Formula; Method; Remark; Valence band offset E_v(first layer) − E_v(second layer) [eV]
interface of β-Ga₂O₃ with β-Ga₀.₇₅Al₁.₂₅O₃ on a (2̄01) β-Al₀.₇₅Ga₁.₂₅O₃ substrate; an ML model of a dielectric-dependent hybrid + SOC; this method failed a lab check; 0.32
interface of potassium niobate with KNb₀.₇₅Ta₀.₂₅O₃ on a (001) LaYO₃ substrate; an ML model of a dielectric-dependent hybrid + SOC; this method failed a lab check; 0.11
BaSnO3/LaScO3 on SrZrO3(001); an ML model of a dielectric-dependent hybrid + SOC; this method failed a lab check; -0.51
interface of β-Al₀.₅In₀.₂₅Ga₁.₂₅O₃ with β-AlGa₀.₅In₀.₅O₃ on a (010) β-Al₀.₂₅Ga₁.₇₅O₃ substrate; an ML model of a dielectric-dependent hybrid + SOC; this method failed a lab check; 0.13